Neural-network predictions

ML-r2SCAN predicts that amorphous Ge₀.₁₅Si₀.₄₁Se₀.₂₃S₀.₂₁ (remark: a learned potential made the glass) has an ε(0) of 10.
ML-r2SCAN gives amorphous Si94Ca6 oxynitride with 22% N (remark: a learned potential made the glass) an ε(0) of 5.3.
ML-r2SCAN predicts that amorphous BiBOxNy (Bi:B = 56:44, O:N = 89:11) (remark: a learned potential made the glass) has an ε(0) of 19.
ML-r2SCAN predicts that amorphous As15Ge11Se70S4 (remark: a learned potential made the glass) has an ε(0) of 9.
ML-r2SCAN gives amorphous Hf81Zr10Ti9 oxynitride with 20% N (remark: a learned potential made the glass) an ε(0) of 23.
ML-r2SCAN predicts that amorphous Zr₀.₃₆Si₀.₆₄ (ρ = 2.199 g/cm³) (remark: a learned potential made the glass) has an ε(0) of 18.
ML-r2SCAN gives amorphous Hf₀.₄₉Sc₀.₃₂Y₀.₁₄Si₀.₀₅O₁.₇₇ (remark: a learned potential made the glass) an ε(0) of 19.
ML-r2SCAN gives amorphous Ge₀.₃₃Te₀.₄₂Se₀.₂₅ (remark: a learned potential made the glass) an ε(0) of 18.
ML-r2SCAN gives amorphous Si26Zn18Te56 (remark: a learned potential made the glass) an ε(0) of 12.
ML-r2SCAN predicts that amorphous SiAlYOxNy (Si:Al:Y = 50:46:4, O:N = 42:58) (remark: a learned potential made the glass) has an ε(0) of 9.
ML-r2SCAN gives amorphous In₀.₇₆Zn₀.₁₂Al₀.₀₇Ga₀.₀₅O₁.₄₄ (remark: a learned potential made the glass) an ε(0) of 15.
ML-r2SCAN gives amorphous Cu59B41 oxide (remark: a learned potential made the glass) an ε(0) of 9.